ML estimates for possibly hypothetical materials (not first-principles results):

We ran ML-r²SCAN on La$_{3}$SiN$_{3}$ in No. 129 and found that its plasma frequency is 2.64 eV.
When Fe$_{7}$Ir$_{4}$Co in No. 2 is calculated with ML-r²SCAN, the plasma frequency is 3.56 eV.